Estimates from a network trained on simulations for known or invented materials (not simulated directly):

ML-r2SCAN+U and HSE06 predicts that manganese zinc molybdenum fluoride (Mn₈Zn₁₄MoF₄₇) in P1̄ has an electronic permittivity of 2.38.
an ML model of a dielectric-dependent hybrid + SOC predicts that the junction between PbSnO₃ and KNbO₃ on LaLuO₃(001) (remark: this method failed a lab check) has a hole barrier from the first layer into the second of 0.15 eV.
ML-r2SCAN+rVV10 predicts that RuAl(110)/lithiophosphate-type Li₃PO₄(110) (remark: this method failed a lab check) has a work of separation of 0.57 J/m².
ML-r2SCAN+rVV10 with HSE06 band edges gives tetragonal HfO₂(101) covered by BaTe(100) a valence offset (film less substrate) of 3.17 eV.
ML-r2SCAN meta-GGA predicts that the neutral Vac_As defect in Na₂AsSe₂S in C2/m (under arsenic-rich conditions) has a formation energy of 1.99 eV.
an ML model of a dielectric-dependent hybrid + SOC gives the junction between β-Al₁.₂₅In₀.₅Ga₀.₂₅O₃ and β-Al₀.₇₅Ga₁.₂₅O₃ on β-Al₀.₅Ga₁.₅O₃(001) (remark: this method failed a lab check) a hole barrier from the first layer into the second of 0.04 eV.
ML-r2SCAN meta-GGA gives Na₃Ca₃AuCl₈F₄ in Cmcm a formation energy of -2.53 eV per atom.
ML-r2SCAN with HSE06 band edges gives the ScH₂/AlGaN₂(0001̄) interface (remark: this method failed a lab check) an electron barrier of 1.39 eV.